# ML estimates

When a B0.9Zn0.1O1.45 gate dielectric on 4H-SiC is calculated with ML-r²SCAN with hybrid band edges (remark: a learned potential made the glass; this method failed a lab check), the electron barrier is 2.88 eV.
We ran ML-r²SCAN with hybrid band edges on amorphous Ba0.6Mg0.4O1.2N0.13 on monolayer MoSe2 (remark: a learned potential made the glass; this method failed a lab check) and found that its electron barrier is 2.65 eV.
We ran ML-r²SCAN with hybrid band edges on a Zn0.6Y0.4O0.73N0.31 gate dielectric on 4H-SiC (remark: a learned potential made the glass; this method failed a lab check) and found that its electron barrier is -1.21 eV.
When a Ti0.6Sc0.4O1.8 gate dielectric on Si is calculated with ML-r²SCAN with hybrid band edges (remark: a learned potential made the glass; this method failed a lab check), the electron barrier is 0.37 eV.
We ran ML-r²SCAN with hybrid band edges on a Be0.8Ti0.2O1.2 gate dielectric on 3C-SiC (remark: a learned potential made the glass; this method failed a lab check) and found that its electron barrier is 2.09 eV.
When amorphous Zr0.7Si0.3O1.45N0.36 on 4H-SiC is calculated with ML-r²SCAN with hybrid band edges (remark: a learned potential made the glass; this method failed a lab check), the electron barrier is 0.45 eV.
We ran ML-r²SCAN with hybrid band edges on a Hf0.9Ca0.1O1.63N0.18 gate dielectric on 4H-SiC (remark: a learned potential made the glass; this method failed a lab check) and found that its electron barrier is 0.62 eV.
When a Si0.9Al0.1O1.95 gate dielectric on Si3Ge is calculated with ML-r²SCAN with hybrid band edges (remark: a learned potential made the glass; this method failed a lab check), the electron barrier is 3.35 eV.
We ran ML-r²SCAN with hybrid band edges on a ScO1.09N0.27 gate dielectric on 3C-SiC (remark: a learned potential made the glass; this method failed a lab check) and found that its electron barrier is 2.00 eV.
When amorphous Mg0.7Ga0.3O1.15 on GaN is calculated with ML-r²SCAN with hybrid band edges (remark: a learned potential made the glass; this method failed a lab check), the electron barrier is 0.67 eV.
We ran ML-r²SCAN with hybrid band edges on amorphous Ti0.8Si0.2O1.71N0.19 on 4H-SiC (remark: a learned potential made the glass; this method failed a lab check) and found that its electron barrier is -0.21 eV.
We ran ML-r²SCAN with hybrid band edges on a Sc0.7Hf0.3ON0.43 gate dielectric on 4H-SiC (remark: a learned potential made the glass; this method failed a lab check) and found that its electron barrier is 0.10 eV.